Predictions of a model fitted to DFT for known or invented materials.

Within ML-HSE06 with spin–orbit coupling, a Si₁₋ₓGeₓ (x = 0.375)/Hg₀.₂₅Zn₀.₃₇₅Mg₀.₃₇₅S heterostructure on Ge(001) (remark: this method failed a lab check) is found to have a conduction band offset E_c(Hg₀.₂₅Zn₀.₃₇₅Mg₀.₃₇₅S) − E_c(Si₀.₆₂₅Ge₀.₃₇₅) of 0.04 eV.
Within ML-HSE06 with spin–orbit coupling, InAs0.4375P0.5625/AlAs0.375Sb0.625 on In0.625Al0.375As(001) (remark: this method failed a lab check) is found to have a conduction band offset E_c(AlAs₀.₃₇₅Sb₀.₆₂₅) − E_c(InAs₀.₄₃₇₅P₀.₅₆₂₅) of 0.87 eV.
a Si₁₋ₓGeₓ (x = 0.1875)/InₓGa₁₋ₓP (x = 0.375) heterostructure on Ge(001) was studied in ML-HSE06 with spin–orbit coupling (remark: this method failed a lab check), where its conduction band offset E_c(In₀.₃₇₅Ga₀.₆₂₅P) − E_c(Si₀.₈₁₂₅Ge₀.₁₈₇₅) equals 0.71 eV.
a HgₓMg₁₋ₓSe (x = 0.1875)/Hg₀.₂₅Zn₀.₁₂₅Mg₀.₆₂₅Se heterostructure on InP(001) was studied in ML-HSE06 with spin–orbit coupling (remark: this method failed a lab check), where its conduction band offset E_c(Hg₀.₂₅Zn₀.₁₂₅Mg₀.₆₂₅Se) − E_c(Hg₀.₁₈₇₅Mg₀.₈₁₂₅Se) equals -0.18 eV.
an In₀.₇₅Al₀.₂₅As₀.₇₅P₀.₂₅/In₀.₅Al₀.₅As₀.₆₂₅Sb₀.₃₇₅ heterostructure on InP(001) was studied in ML-HSE06 with spin–orbit coupling (remark: this method failed a lab check), where its conduction band offset E_c(In₀.₅Al₀.₅As₀.₆₂₅Sb₀.₃₇₅) − E_c(In₀.₇₅Al₀.₂₅As₀.₇₅P₀.₂₅) equals 0.41 eV.
Al0.625Ga0.375As/In0.25Al0.75P on GaAs(110) was studied in ML-HSE06 with spin–orbit coupling (remark: this method failed a lab check), where its conduction band offset E_c(In₀.₂₅Al₀.₇₅P) − E_c(Al₀.₆₂₅Ga₀.₃₇₅As) equals -0.29 eV.
Within ML-HSE06 with spin–orbit coupling, an In₀.₉₃₇₅Ga₀.₀₆₂₅P₀.₄₃₇₅Sb₀.₅₆₂₅/AlₓGa₁₋ₓAs (x = 0.625) heterostructure on In₀.₇₅Ga₀.₂₅Sb(110) (remark: this method failed a lab check) is found to have a conduction band offset E_c(Al₀.₆₂₅Ga₀.₃₇₅As) − E_c(In₀.₉₃₇₅Ga₀.₀₆₂₅P₀.₄₃₇₅Sb₀.₅₆₂₅) of -0.05 eV.
a MgS₁₋ₓTeₓ (x = 0.6875)/InAs₁₋ₓPₓ (x = 0.9375) heterostructure on GaSb(001) was studied in ML-HSE06 with spin–orbit coupling (remark: this method failed a lab check), where its conduction band offset E_c(InAs₀.₀₆₂₅P₀.₉₃₇₅) − E_c(MgS₀.₃₁₂₅Te₀.₆₈₇₅) equals -1.20 eV.